Neural-network predictions for real and hypothetical materials

Calculations on glassy B8N29O5Si58 (2.405 g/cm3) with ML-r2SCAN+rVV10 (remark: a learned potential made the glass) yield a formation energy of -0.58 eV/atom. Calculations on amorphous Ni92Y8 oxide with ML-r2SCAN+rVV10 (remark: a learned potential made the glass) yield a formation energy of -1.58 eV/atom. With ML-r2SCAN+rVV10, we obtain for glassy Si0.62B0.38OxNy (N/(N+O) = 0.46) (remark: a learned potential made the glass) a formation energy of -1.88 eV/atom. Calculations on glassy Al0.83Si0.13Hf0.04O1.585 with ML-r2SCAN+rVV10 (remark: a learned potential made the glass) yield a formation energy of -3.21 eV/atom. With ML-r2SCAN+rVV10, we obtain for glassy B0.53Hf0.35Zr0.12O1.735 (remark: a learned potential made the glass) a formation energy of -3.13 eV/atom. Calculations on glassy Si0.78B0.22OxNy (N/(N+O) = 0.33) with ML-r2SCAN+rVV10 (remark: a learned potential made the glass) yield a formation energy of -2.17 eV/atom. With ML-r2SCAN+rVV10, we obtain for amorphous La62Zr27Al11 oxide (remark: a learned potential made the glass) a formation energy of -3.68 eV/atom. Calculations on glassy Hf0.55Si0.45OxNy (N/(N+O) = 0.31) with ML-r2SCAN+rVV10 (remark: a learned potential made the glass) yield a formation energy of -2.71 eV/atom.